Estimated by a model fitted to DFT

formula & method & remark & work of separation [J/m²] \\
\hline
P63/mmc Hf2S(0001) on Pm-3m ThRh3(111) & ML-r2SCAN+rVV10 & - & 4.61 \\
SrZn$_2$P$_2$ (0001) (P$\bar{3}$m1)/ZnSiO$_3$ (100) (C2/c) interface & ML-r2SCAN+rVV10 & - & 1.25 \\
Ba$_2$HfS$_4$ (001) (I4/mmm)/RbTmO$_2$ (0001) (R$\bar{3}$m) interface & ML-r2SCAN+rVV10 & - & 0.28 \\
Cu (111) (Fm$\bar{3}$m)/RbBr (100) (Fm$\bar{3}$m) interface & ML-r2SCAN+rVV10 & this method failed a lab check: work of separation & 0.35 \\